These calculated values have been blurred a little, so none is exact

{"compound": "wurtzite GaN", "space_group": "P63mc", "system": "interstitial Li atom and As occupying one N site side by side", "method": "approximate HSE06", "binding energy for E_F pinned at the conduction band's bottom [eV]": 0.1}
{"compound": "HfO2", "space_group": "P21/c", "system": "migration of interstitial Mn, monoclinic, charge +3, unpaired electrons: 4", "method": "approximate r2SCAN", "migration barrier (within the (1 0 0) plane) [eV]": 3.27}